Machine-learning estimates, not calculations

ML-HSE06 run on HfO2 in Pca21, nearest-neighbor pair of titanium in place of one hafnium atom and rhenium at a hafnium site (remark: shallow levels aren't counted) finished: ε(0/-1) − E_V = 4.02 eV